Output of a DFT surrogate for materials that may not exist (not calculations)

[ML-r2SCAN+rVV10] Al₀.₄₉Sn₀.₃₇Ba₀.₁₄O₀.₈₇₆N₀.₄₉₃ glass (remark: a learned potential made the glass): formation energy E_f = -1.98 eV/atom
[ML-r2SCAN+rVV10] amorphous Sn79Al21 oxynitride with 62% N (remark: a learned potential made the glass): formation energy E_f = -0.94 eV/atom
[ML-r2SCAN+rVV10] Sn₃₄Se₄₉Te₁₇ glass (remark: a learned potential made the glass): formation energy E_f = -0.21 eV/atom
[ML-r2SCAN+rVV10] amorphous Hf50Te50 (remark: a learned potential made the glass): formation energy E_f = -0.59 eV/atom
[ML-r2SCAN+rVV10] C₅₁Mg₄₉ glass (density 2.106 g/cm³) (remark: a learned potential made the glass): formation energy E_f = 0.22 eV/atom
[ML-r2SCAN+rVV10] 68.4SiO₂-19.7Y₂O₃-11.8Al₂O₃ glass (mol%) (remark: a learned potential made the glass): formation energy E_f = -3.28 eV/atom
[ML-r2SCAN+rVV10] In₃₁Te₄₁Se₂₈ glass (remark: a learned potential made the glass): formation energy E_f = -0.32 eV/atom
[ML-DFT-r2SCAN] glassy Fe₆₀Ni₂₀B₂₀ (remark: a learned potential made the glass): formation energy E_f = 0.01 eV/atom
[ML-r2SCAN+rVV10] Ge₈Si₁₄S₇₈ glass (remark: a learned potential made the glass): formation energy E_f = -0.31 eV/atom
[ML-r2SCAN+rVV10] 55SiO₂-24BaO-21ZrO₂ glass (mol%) (remark: a learned potential made the glass): formation energy E_f = -3.24 eV/atom
[ML-r2SCAN+rVV10] Fe₃₈N₃₁Sr₂₄O₇ glass (density 2.405 g/cm³) (remark: a learned potential made the glass): formation energy E_f = -0.70 eV/atom
[ML-r2SCAN+rVV10] 35.9Al₂O₃-47.3ZrO₂-16.8La₂O₃ glass (mol%) (remark: a learned potential made the glass): formation energy E_f = -3.51 eV/atom
[ML-r2SCAN+rVV10] B₇S₉₃ glass (remark: a learned potential made the glass): formation energy E_f = -0.06 eV/atom
[ML-r2SCAN+rVV10] amorphous As34Ge26In20Te20 (remark: a learned potential made the glass): formation energy E_f = -0.04 eV/atom
[ML-r2SCAN+rVV10] amorphous Ga12Sb20Te50Se18 (remark: a learned potential made the glass): formation energy E_f = -0.14 eV/atom
[ML-r2SCAN+rVV10] Ge₄₁Si₃₈Te₂₁ glass (remark: a learned potential made the glass): formation energy E_f = 0.15 eV/atom
[ML-r2SCAN+rVV10] amorphous W63C16O21 at 2.484 g/cm³ (remark: a learned potential made the glass): formation energy E_f = 0.02 eV/atom
[ML-r2SCAN+rVV10] 23.4Ga₂O₃-36.4SiO₂-33.8ZnO-6.5In₂O₃ glass (mol%) (remark: a learned potential made the glass): formation energy E_f = -2.20 eV/atom
[ML-r2SCAN+rVV10] amorphous Y46In45Ga9 oxide (remark: a learned potential made the glass): formation energy E_f = -2.74 eV/atom
[ML-r2SCAN+rVV10] Ge₂₈Sb₂₇Se₄₅ glass (remark: a learned potential made the glass): formation energy E_f = -0.09 eV/atom
[ML-DFT-r2SCAN] glassy Fe₂₉B₂₇Co₂₅Zr₁₉ (remark: a learned potential made the glass): formation energy E_f = -0.15 eV/atom
[ML-DFT-r2SCAN] amorphous W34Ni34P20Ti12 (remark: a learned potential made the glass): formation energy E_f = -0.23 eV/atom
[ML-DFT-r2SCAN] W₅₀Si₅₀ glass (remark: a learned potential made the glass): formation energy E_f = 0.12 eV/atom
[ML-r2SCAN+rVV10] 65B₂O₃-30Al₂O₃-5La₂O₃ glass (mol%) (remark: a learned potential made the glass): formation energy E_f = -2.81 eV/atom
[ML-r2SCAN+rVV10] 43.9Al₂O₃-43.2HfO₂-12.9SiO₂ glass (mol%) (remark: a learned potential made the glass): formation energy E_f = -3.36 eV/atom
[ML-r2SCAN+rVV10] amorphous Ni86W14 oxide (remark: a learned potential made the glass): formation energy E_f = -1.65 eV/atom
[ML-DFT-r2SCAN] glassy Al₆₁B₃₁C₈ (remark: a learned potential made the glass): formation energy E_f = 0.07 eV/atom
[ML-r2SCAN+rVV10] 39.5ZnO-18.4Al₂O₃-17.7In₂O₃-24.5SnO₂ glass (mol%) (remark: a learned potential made the glass): formation energy E_f = -2.11 eV/atom
[ML-r2SCAN+rVV10] Si₀.₆₃Sc₀.₂₂Ga₀.₁₅O₀.₉₀₇N₀.₆₀₅ glass (remark: a learned potential made the glass): formation energy E_f = -2.22 eV/atom
[ML-r2SCAN+rVV10] P₀.₆₂Hf₀.₃₈O₂.₁₄₁N₀.₁₁₃ glass (remark: a learned potential made the glass): formation energy E_f = -2.82 eV/atom
[ML-r2SCAN+rVV10] B₀.₃₇Si₀.₃₂Hf₀.₃₁O₁.₁₂₅N₀.₄₆ glass (remark: a learned potential made the glass): formation energy E_f = -2.46 eV/atom
[ML-r2SCAN+rVV10] 87.6HfO₂-9.3ZrO₂-3.1Ta₂O₅ glass (mol%) (remark: a learned potential made the glass): formation energy E_f = -3.69 eV/atom